Estimates, from a fitted model

# ML-estimated formation energy [eV/atom]; ML-estimated bulk modulus [GPa]; ML-estimated melting point [K]; ML-estimated atomic volume [Å³]; ML-estimated θ_D [K]
Ni5Sb3 | -0.28 130 1317 15.17 298
SrTb₂S₂Cl₄ | -2.57 46 1288 24.9 239
Cs₄CdBr₆ | -1.86 12 844 40.3 114
BaTa2BrF11 | -3.39 23 696 16.84 192
Rb₃Na₅In₂Te₉ | -0.86 16 823 36.9 135
Cs2KErCl6 (Fm-3m) | -2.51 19 1141 33.8 172
Nb₆Se₈Y | -1.05 100 1837 20.5 278
Cu₂Fe₃Bi₇O₁₇ | -1.33 76 1271 14.07 282
Rh₄S | -0.11 220 1577 14.06 319
Zr5Ge4 | -0.95 130 2297 18.92 379
cesium tetrafluoridobromate(III) | -1.71 13 438 20.7 139
Co₂NiAu | 0.06 180 1470 12.57 309
PtPd₂Ge | -0.48 200 1391 14.43 269
SnW₈ | 0.09 280 2669 16.18 307
potassium lutetium tetrafluoride | -3.97 54 1287 15.43 299
Hf3Cu2 | -0.16 120 1548 18.02 274
Al1.31NbGa0.69 (P63/mmc) | -0.42 140 1745 16.06 479
Hf₃B₂ | -0.66 170 2493 14.68 369
Eu2Mg4Ge9Sb4As6 | -0.42 52 1028 23.9 259
Mg₂Ge₁₁ | -0.02 65 726 20.7 329
HRhS6W2 | -0.55 40 1047 18.96 222
Mg2In17 | -0.08 42 466 25.2 132
Ca₂Cd₃H₂Cl₈ | -1.58 24 650 23.0 188
CoPd₇ | -0.03 190 1592 14.37 297